Estimates only: a machine-learned model predicted what each named method would give, and no value below is a calculation or measurement. Some random noise has been added.

The E_bind (neutral pair from neutral constituents, positive = bound) obtained with ML-predicted hybrid DFT (HSE06) for the Cu_{Ti}-Si_{O} associate in rutile (titanium(IV) oxide) is about 3.06 eV.
For one vanadium atom in an interstitial position at the Ge(001) face beneath a layer of RuO2 (rutile type) (remark: an idealized interface), ML-predicted DFT (r2SCAN) gives the segregation energy (best interface site versus semiconductor bulk, negative values favour pile-up) as about -5.7 eV.
Within the ML-predicted hybrid DFT (HSE06) approximation, the binding energy (energy released on pairing) for neutral pair from neutral constituents for Hf_Zr–Co_Zr in monoclinic ZrO2 takes the value 0.40 eV.
With ML-predicted hybrid DFT (HSE06), the binding energy E$_b$ (neutral pair from neutral constituents, positive means attraction) for the Ni–Bi complex ($\mathrm{Ni_{In}}$–$\mathrm{Bi_{Ga}}$) in CuAu-I ordered In$_{0.5}$Ga$_{0.5}$As (an ordered alloy) is about 0.9 eV.
ML-predicted hybrid DFT (HSE06) E_b (energy released on pairing) for neutral pair from neutral constituents for the (Fe_Hf–Mn_i) defect complex in ordered Hf0.5Zr0.5O2 (Pc, monoclinic, alloy with ordered site occupancy): 6.0 eV.
For a system consisting of the Clᵢ–In_Ga complex in cubic GaAs, the ML-predicted hybrid DFT (HSE06) pair binding energy (> 0 is attractive) for neutral pair from neutral constituents is -0.1 eV.
The ML-predicted DFT (r2SCAN) data give the best-site segregation energy for Be on the Si sublattice at the plane of contact between TiCu2Al (relaxed from COD 1541231) and Si(111) (remark: an idealized interface) as -2.0 eV.
Next is interstitial Li next to interstitial Pt in zinc-blende ZnSe (F-43m), where ML-predicted hybrid DFT (HSE06) puts the binding energy (positive if they attract) (between neutral defects) at 1.4 eV.
For an interface between Os and Ge(111) containing interstitial Co (remark: an idealized interface), ML-predicted DFT (r2SCAN) gives the solute segregation energy (energy with the dopant at its preferred interface site less that with it in the semiconductor) as -2.0 eV.
If ML-predicted hybrid DFT (HSE06) is used for Sb incorporated on the S sublattice neighboring a Pd interstitial defect (Sb_S–Pd_i) in molybdenite (molybdenum(IV) sulfide) (P63/mmc), the resulting binding energy of the complex (energy released on pairing) for neutral defects is 1.4 eV.
The ML-predicted DFT (r2SCAN) result for the interface segregation energy (referenced to the dopant inside the semiconductor, negative if the best interface site attracts it) of substitutional Ga at the plane of contact between a-Ti0.8B0.2O1.63N0.18 and SiGe(001) (remark: an idealized interface; a learned potential made the glass) is about -0.39 eV.
For the binding energy (positive if they attract) (between neutral defects) of P on O's site next to interstitial Mo in alpha-SnO (P4/nmm), ML-predicted hybrid DFT (HSE06) yields 1.0 eV.
Next is a Mn–H defect pair (Mn_{i}–H_{O}) in o-HfO2 (#29), where ML-predicted hybrid DFT (HSE06) puts the binding energy (energy cost of separating the pair) for neutral defects at about 2.9 eV.
ML-predicted hybrid DFT (HSE06) puts the association energy for neutral defects (positive means attraction) for a F–S defect pair (F_i–S_As) in cubic BAs (F-43m) at 2.08 eV.
Result for aluminum in an interstitial position complexed with platinum in an interstitial position in diamond-cubic Ge, ML-predicted hybrid DFT (HSE06) level, pair binding energy (neutral pair from neutral constituents, positive means attraction): 1.1 eV.
This section concerns the Cu(111)-on-Al2O3(0001) (corundum type) interface carrying 8.9e14 atoms/cm² of Cl (remark: not checked against measurements), whose relaxed film-substrate work of separation in ML-predicted DFT (r2SCAN) is 0.5 J/m^2.
